tetragonal Sr₂Sn₂NaSbS₄ in No. 82; ML-r²SCAN; bulk modulus K 32 GPa
trigonal BiB₂O₅H in No. 144; ML-r²SCAN; bulk modulus K 94 GPa
hexagonal CaTh₃N₂ in No. 189; ML-r²SCAN; bulk modulus K 71 GPa
KNaBaO2 in P-3m1; ML-r2SCAN+rVV10; bulk modulus K 51 GPa
orthorhombic Ca₃₆TeAu₃ in No. 63; ML-r²SCAN; bulk modulus K 19 GPa
CoCrTe4O12 in Cc; ML-r2SCAN+U; bulk modulus K 57 GPa
triclinic BP₇O₁₀N₆ in No. 1; ML-r²SCAN; bulk modulus K 63 GPa
hexagonal Ag₈Te in No. 189; ML-r²SCAN; bulk modulus K 87 GPa
orthorhombic TiSBr in No. 59; ML-r2SCAN+D4; bulk modulus K 29 GPa
monoclinic NaBaS₃ in No. 15; ML-r2SCAN+rVV10; bulk modulus K 32 GPa
AlFeGeH in P4/nmm; ML-GGA-PBEsol; bulk modulus K 125 GPa
monoclinic CaSn₅Se₆ in No. 12; ML-r2SCAN+rVV10; bulk modulus K 54 GPa